# Output of a DFT surrogate for known or invented materials (not simulated directly)

Sr2Pd3GeP2 [Immm, orthorhombic]
functional: ML-DFT-r2SCAN
opaque-surface solar absorptance α_sol: 50.4 %

VNi3Si4 [Pmm2, orthorhombic]
functional: ML-DFT-r2SCAN
cohesive energy including spin-orbit coupling: 5.05 eV/atom

NiSb3Pt24Rh4 [P4mm, tetragonal]
functional: ML-DFT-r2SCAN
N(EF) with SOC: 1.00 per eV per atom

Ca2CoCl6 [I4/mmm, tetragonal]
functional: ML-r²SCAN+U
elastic tensor component C12: 23 GPa